Estimates, from a fitted model

For each compound: ML-estimated lattice parameter c [Å]; ML-estimated bulk modulus B [GPa]; ML-estimated highest phonon frequency [cm⁻¹]; ML-estimated Hill shear modulus [GPa]
Pb0.376Ba0.024Ca0.3Sr0.3MoO4 (I41/a) = 13.60 73 887 31.8
trigonal Eu3BMoO9 (P3) = 6.47 120 1087 50
rhombohedral KGaTe2 (R-3m) = 7.94 20 227 11.8
LaAgGe4Pd8 (I4/mcm) = 7.23 140 258 39.6
Ag2CdSnTe4 (I-4) = 12.76 37 181 13.7
hexagonal LaNi4.1Mn0.2275Fe0.6825 (P6/mmm) = 5.54 130 284 51
tetragonal MnFe2Ge2O7 (P-42_1m) = 6.26 110 818 39.6
tetragonal Yb2Pt (I4/mmm) = 6.67 64 139 22.5
tetragonal Eu2Au5F21 (P4_12_12) = 11.45 27 626 12.1
tetragonal RbCoTeF6 (P4_2/mnm) = 9.80 31 576 16.0
tetragonal ErSiFe2Ge (I4/mmm) = 10.20 130 401 63
tetragonal ErZnAsO0.55S0.45 (P4/nmm) = 12.48 80 449 41.0
tetragonal EuMnAsO (P4/nmm) = 9.97 65 405 36.9
hexagonal Cs2TiGe3S9 (P6_3/m) = 9.90 25 487 14.4
GaN3 (I-4) = 7.13 47 1716 28.1
tetragonal YGa4 (P4/mbm) = 6.46 75 249 34.1
rhombohedral KRu0.25Cr0.75F6 (R-3) = 9.99 17 718 8.7
tetragonal SmRu2P2 (I4/mmm) = 9.95 120 424 91
hexagonal CeAlCd (P-62m) = 4.947 61 254 33.0
tetragonal Ca0.1Sr0.9Pd3P (I4_1md) = 7.14 110 329 40.3
tetragonal BaTmFeZnO5 (P4mm) = 8.95 120 703 63
tetragonal LiBe0.96Cd0.04As (P4/nmm) = 7.16 54 574 44.2
trigonal Sr(HO)2 (P-3m1) = 4.833 31 3948 19.4
tetragonal TmCo2C2 (I4/mmm) = 9.39 180 887 100
Mn1.97Si0.1Al2.898Pt1.032 (P63/mmc) = 7.55 140 381 74
Fe0.997Ag0.003O (P63/mmc) = 6.74 140 404 52
SrFe2Sn9 (P6/mmm) = 6.87 62 203 31.3
GdPd2Ga2 (I4/mmm) = 9.93 110 224 28.3
tetragonal K0.1Sr0.9Fe2As2 (I4/mmm) = 13.64 62 270 33.5
tetragonal Li2As3O8 (P4bm) = 8.93 66 975 41.2
hexagonal La0.6Ce0.4Rh5 (P6/mmm) = 6.17 170 262 68
InPrPb (P63/mmc) = 10.73 55 153 28.0